Estimates, from a fitted model

For each compound: ML-estimated dielectric constant; ML-estimated heat conductivity [W/(m K)]; ML-estimated Debye temperature θ_D [kelvin]; ML-estimated volume per atom [Å³]
CeBeSI3: 8.1 1.07 161 33
Gd2Br3P: 11.4 1.19 185 30
TaTiBO6: 37.0 4.82 562 10.8
Ba2TbNbGd0.0045Ce0.0135O6.036 (space group I4/m): 40.3 2.44 407 15.2
Li2Sc3TlSe6: 24.3 1.29 253 23
PbTi0.93Sn0.07O3: 125 2.17 312 12.9
La2Ti2V2MoO15: 18.9 1.91 388 13.4
Ir0.02C0.98: 5.8 279 1219 7.8
Ta2Ti3As3Eu3O23: 21.9 2.80 409 13.2
YHS: 15.1 5.4 446 15.5
Sr2GdVO6: 17.8 2.22 390 14.6
NiGa2Se4: 11.4 3.68 215 22
MnSeF6 (space group R-3, no. 148): 5.9 1.24 242 14.9
Cu0.98Cr0.02O: 11.7 6.0 340 10.5
Ir0.15Ru0.85O2: 15.5 25.3 525 10.5
gadolinium titanium niobate (GdTiNbO6): 31.4 2.37 473 12.2